Surrogate-model predictions

We ran surrogate r²SCAN+rVV10 on cubic HfRu(110) grown on trigonal CaIr2P2(10-10) (remark: this method failed a lab check: work of separation) and found that its W_sep is 2.66 J m-2.

We ran surrogate r²SCAN+rVV10 on Pbcn Mo2C(111) on P-3m1 SiTe2(01-11) and found that its W_sep is 3.02 J m-2.

We ran surrogate r²SCAN+rVV10 on hexagonal TaB2(0001) grown on antifluorite Na2Te(111) (remark: this method failed a lab check: work of separation) and found that its W_sep is 0.78 J m-2.

We ran surrogate r²SCAN+rVV10 on rhombohedral PdCoO2(01-15) grown on rhombohedral NaBiO3(0001) (remark: this method failed a lab check: work of separation) and found that its W_sep is 1.48 J m-2.

We ran surrogate r²SCAN+rVV10 on R-3m PtCoO2(01-12) on P213 FeSi(110) (remark: this method failed a lab check: work of separation) and found that its W_sep is 2.66 J m-2.

We ran surrogate r²SCAN+rVV10 on antifluorite K2Te(110) grown on rutile CoF2(100) and found that its W_sep is 0.74 J m-2.

When cubic SrO(100) grown on zinc-blende AlSb(110) is calculated with surrogate r²SCAN+rVV10, the W_sep is 0.71 J m-2.

We ran surrogate r²SCAN+rVV10 on P6322 Ni3N(0001) on F-43m ZnSe(111)B (remark: this method failed a lab check: work of separation) and found that its W_sep is 2.07 J m-2.